formula; space group; theory; remark; estimated energy gap [eV]
Ti₃PbO₇; P1; ML-hybrid DFT (HSE06); -; 3.39
Zn₄Rh₃U₃; I4̄3d; ML-hybrid DFT (HSE06); -; 0.00
Ca₄O₇; P1̄; ML-hybrid DFT (HSE06); -; 5.07
Mn₂Cu₅S₇; C2; ML-hybrid DFT (HSE06); -; 0.00
SnZnTl₂Se₄; I4̄2m; ML-hybrid DFT (HSE06); -; 1.03
In₃Sc₁₁HoTe₇; C2/m; ML-hybrid DFT (HSE06); 4f levels left out; 0.00
AsTeO₄Br; P2₁/m; ML-hybrid DFT (HSE06); -; 3.84
NiCa₂S₂; P6₃/mmc; ML-hybrid DFT (HSE06); -; 1.10
GaCoZnO₄; Imma; ML-DD-r²SCANH with spin-orbit coupling; -; 4.20
P₂Te₂S; Pcca; ML-hybrid DFT (HSE06); -; 0.67
NaLiSc2Te4; R-3m; ML-hybrid DFT (HSE06); -; 1.34
B₂H₅NSb; P2₁/c; ML-hybrid DFT (HSE06); -; 2.62
H₂Pt₃S₄; P1; ML-hybrid DFT (HSE06); -; 1.64
Ni6Pt5; P1; ML-hybrid DFT (HSE06); -; 0.00
Y₂TeSe₂; Pnma; ML-hybrid DFT (HSE06); -; 0.70
HfCa₃P₂O₂; Pca2₁; ML-evGW0; -; 2.74
Y₈Si₇CO₂₈; Cm; ML-hybrid DFT (HSE06); -; 6.41
In₂Ti₆O; Fm3̄m; ML-hybrid DFT (HSE06); -; 0.00
PbEuCd₂O₆; P1; ML-hybrid DFT (HSE06); -; 1.08
Na₂Ge₆O₁₃; C2/m; ML-DD-r²SCANH; -; 6.59
TiCr₃S₈; R3̄m; ML-hybrid DFT (HSE06); -; 0.00
Ir₃Cu₃In₃VTa₂; R3m; ML-hybrid DFT (HSE06); -; 0.34
Ru₃Ag₆Cd₄Al₃; Cmm2; ML-hybrid DFT (HSE06); -; 0.00
Nb₄SrO₁₁; P6₃22; ML-hybrid DFT (HSE06); -; 4.21
VTi₂Sr₃O₉; P3̄m1; ML-hybrid DFT (HSE06); -; 1.96
lithium decahydro-closo-decaborate (Li₂B₁₀H₁₀); P6₄22; ML-hybrid DFT (HSE06); -; 6.23
Ac₄AsI₂NO₂; P1̄; ML-QSGW; -; 2.70
actinium(III) oxide (Ac₂O₃); Cmc2₁; ML-G0W0 with spin-orbit coupling; -; 4.64
IrZn₂Tl₂K₂S₈; P1̄; ML-hybrid DFT (HSE06); -; 0.58
MnF₃·3H₂O; P2₁/c; ML-hybrid DFT (HSE06); -; 3.70
NbTiY₂SmO₉; P2₁; ML-HSEsol; 4f levels left out; 4.68
GaSiO₅P; P6₃mc; ML-hybrid DFT (HSE06); -; 5.57